Learned estimates of DFT results (not calculations)

V₂Fe₂Li [P4/mbm]
functional: ML-r2SCAN
states at the Fermi level: 0.62 per eV per atom

GaNi₄As₃Pd₄Pt₄ [P6̄]
functional: ML-r2SCAN
states at the Fermi level: 0.42 per eV per atom

Zr4Cu2Si2Pd [Fmm2]
functional: ML-r2SCAN
states at the Fermi level: 0.7 per eV per atom

BaNi₂Sn₂Te₃Mo₂ [C2/m]
functional: ML-r2SCAN+rVV10
states at the Fermi level: 0.44 per eV per atom

Ta₃Cr₂Mn [P4/mmm]
functional: ML-r2SCAN
states at the Fermi level: 0.59 per eV per atom

Ni2SnAs [Pbcm]
functional: ML-r2SCAN+rVV10
states at the Fermi level: 0.52 per eV per atom

CaAu₄Ge₂ [C2/m]
functional: ML-r2SCAN
states at the Fermi level: 0.22 per eV per atom

Ca₂GaGe [Amm2]
functional: ML-r2SCAN
states at the Fermi level: 0.26 per eV per atom